C12H11BrO2 (P21) / ML-r2SCAN meta-GGA (remark: without LO-TO splitting) / maximum zone-center phonon frequency (no LO-TO splitting) 3138 cm-1
FrLi$_6$O$_{20}$RbSi$_8$ (#10) / ML-r2SCAN+rVV10 / modulus of rigidity 29.2 GPa
a-La–Zr–O (25.1 at.% La, 12.4 at.% Zr and 62.5 at.% O) / ML-r2SCAN+rVV10 (remark: a learned potential made the glass) / density 6.00 g/cm3
NbSe$_2$/1L α-In$_2$Se$_3$ (tetrahedral In down) junction / ML-r2SCAN+rVV10 with HSE06 band edges (remark: this method failed a lab check) / n-type Schottky barrier 1.34 eV
Nb7VCr8Se32 (Pm) / ML-HSE06 hybrid DFT / predicted E$_g$ 0.00 eV
CoP3 (Im-3), C on P's site / ML-r2SCAN with HSE06 band edges (remark: further charges may be stable) / (-1/0) level relative to the valence band maximum 0.00 eV
a-P–B–Hf–O (15.5 at.% P, 12.8 at.% B, 4.6 at.% Hf and 67.1 at.% O) / ML-r2SCAN with HSE06's shift (remark: a learned potential made the glass; this method failed a lab check) / predicted Tauc band gap 6.71 eV
Cr$_3$Ga contact to AlAs(001) / ML-r2SCAN meta-GGA / interface energy per unit area 1.76 J/m2